Surrogate-model predictions

Compound  Method  Remark  Result
AuSn(10-10) (P6_3/mmc) on NbBO4(110) (I4_1/amd)  surrogate r2SCAN+rVV10  this method failed a lab check: work of separation  separation work 0.44 J m⁻²
lithium(111) (Im-3m) on LaCd(111) (Pm-3m)  surrogate r2SCAN+rVV10  -  separation work 1.46 J m⁻²
Ru5Si3(110) (Pbam) on platinum(110) (Fm-3m)  surrogate r2SCAN+rVV10  -  separation work 5.15 J m⁻²
copper(110) (Fm-3m) on trinickel phosphide (100) (I-4)  surrogate r2SCAN+rVV10  -  separation work 3.29 J m⁻²
Y4C5(010) (Pbam) on yttrium oxyfluoride (0001) (R-3m)  surrogate r2SCAN+rVV10  this method failed a lab check: work of separation  separation work 1.16 J m⁻²
tantalum(110)/N-terminated tungsten carbide-type tantalum nitride (10−12)  surrogate r2SCAN+rVV10  this method has passed no lab check, and failed one on pairs that react  ideal work of separation (W_sep) 4.52 J m⁻²
Fd-3m ZnGa2O4(100) on I-42d AgGaS2(101)  surrogate r2SCAN+rVV10  -  separation work 1.66 J m⁻²
TiGa3(112) (I4/mmm) on tantalum arsenide (001) (I4_1md)  surrogate r2SCAN+rVV10  -  separation work 3.97 J m⁻²
thorium tetrachloride (100) (I4_1/amd) on magnesium iodide (0001) (P-3m1)  surrogate r2SCAN+rVV10  -  separation work 0.17 J m⁻²
Ni3Sn4(20-1) (C2/m) on Ti2GaN(0001) (P6_3/mmc)  surrogate r2SCAN+rVV10  -  separation work 3.77 J m⁻²
Sr(111) on SrF2(111) (fluorite structure)  surrogate r2SCAN+rVV10  this method failed a lab check: a work of adhesion's change between two substrates  ideal work of separation (W_sep) 0.49 J m⁻²
Pt5Se4(001) (P2_1/c) on zinc sulfide (110) (F-43m)  surrogate r2SCAN+rVV10  this method failed a lab check: work of separation  separation work 0.61 J m⁻²
distrontium silicide (001) (Pnma) on gallium arsenide (100) (F-43m)  surrogate r2SCAN+rVV10  -  separation work 1.44 J m⁻²
IrGe(101) (Pnma) on AuSn(10-10) (P6_3/mmc)  surrogate r2SCAN+rVV10  -  separation work 1.99 J m⁻²
copper scandium oxide (11-20) (P6_3/mmc) on potassium zinc fluoride (100) (Pm-3m)  surrogate r2SCAN+rVV10  -  separation work 1.29 J m⁻²
Pm-3m LaSn3(100) on I41md NbP(001)  surrogate r2SCAN+rVV10  -  separation work 3.45 J m⁻²
Ba2OTe(001) (P4/nmm) on magnesium ditelluride (100) (Pa-3)  surrogate r2SCAN+rVV10  -  separation work 0.37 J m⁻²
strontium(10-10) (P6_3/mmc) on terbium(10-10) (P6_3/mmc)  surrogate r2SCAN+rVV10  -  separation work 1.12 J m⁻²
I4/mmm MoSi2(101) on R-3m PtCoO2(0001)  surrogate r2SCAN+rVV10  -  separation work 5.9 J m⁻²
R-3m As(0001) on Pm-3m TiIr3(110)  surrogate r2SCAN+rVV10  -  separation work 2.72 J m⁻²
Au(111) on ZnF2(100) (rutile structure)  surrogate r2SCAN+rVV10  this method has passed no lab check, and failed one on pairs that react  ideal work of separation (W_sep) 0.39 J m⁻²
gallium phosphide (111)B (F-43m) on aluminum phosphide (111)A (F-43m)  surrogate r2SCAN+rVV10  -  separation work 2.9 J m⁻²
tantalum diarsenide (20-1) (C2/m) on lutetium(10-10) (P6_3/mmc)  surrogate r2SCAN+rVV10  -  separation work 3.21 J m⁻²
RbSmSe2(10-14) (R-3m) on Ca4P2O(001) (I4/mmm)  surrogate r2SCAN+rVV10  -  separation work 1.03 J m⁻²